Estimates for ideal, clean interfaces

* cubic InP(110) deposited on cubic ZnTe(100): ML-estimated r2SCAN+rVV10 work of separation 0.68 J/m²
* bcc Cr(111) deposited on tetragonal NbPd$_{3}$(101): ML-estimated r2SCAN+rVV10 work of separation 4.8 J/m²
* tetragonal LaCuOS(001) deposited on cubic RuS$_{2}$(100): ML-estimated r2SCAN+rVV10 work of separation 1.34 J/m²
* cubic ZrRh$_{3}$(100) deposited on cubic TiW(100) [bcc (100)]: ML-estimated r2SCAN+rVV10 work of separation 5.69 J/m²
* hexagonal ScB$_{2}$(0001) deposited on tetragonal Sn(110): ML-estimated r2SCAN+rVV10 work of separation 2.66 J/m²
* tetragonal PdHg(101) deposited on trigonal IrGe$_{4}$(10-11): ML-estimated r2SCAN+rVV10 work of separation 1.84 J/m²
* hexagonal Ta$_{4}$AlC$_{3}$(0001) deposited on hexagonal SrAg$_{5}$(0001): ML-estimated r2SCAN+rVV10 work of separation 2.93 J/m²
* hexagonal Tm(10-11) deposited on orthorhombic MoP$_{2}$(010): ML-estimated r2SCAN+rVV10 work of separation 3.56 J/m²
* body-centered cubic Nb(111) deposited on tetragonal Cu$_{2}$S(101): ML-estimated r2SCAN+rVV10 (remark: this method failed a lab check: work of separation) work of separation 3.4 J/m²
* Be(0001)/Li$_{2}$SiO$_{3}$(100) interface: ML-estimated r2SCAN+rVV10 (remark: this method failed a lab check: a work of adhesion's change between two substrates) work of separation 0.46 J/m²
* P-3m1 PtTe2(0001) on P63mc PbI2(0001): ML-estimated r2SCAN+rVV10 (remark: this method failed a lab check: work of separation) work of separation 0.2 J/m²
* Cu3Au-type VIr$_{3}$(111) deposited on orthorhombic CaAg(010): ML-estimated r2SCAN+rVV10 work of separation 2.67 J/m²
* α-W(111) deposited on hexagonal La(0001): ML-estimated r2SCAN+rVV10 work of separation 3.49 J/m²
* R-3 Pd20Te7(11-20) on P-3m1 CaI2(0001): ML-estimated r2SCAN+rVV10 (remark: this method failed a lab check: work of separation) work of separation 0.37 J/m²
* body-centered cubic Mo(110) deposited on tetragonal MnF$_{2}$(100): ML-estimated r2SCAN+rVV10 (remark: this method failed a lab check: work of separation) work of separation 1.55 J/m²
* Cmcm ScGe(001) on C2/m As2Te3(100): ML-estimated r2SCAN+rVV10 (remark: this method failed a lab check: work of separation) work of separation 0.97 J/m²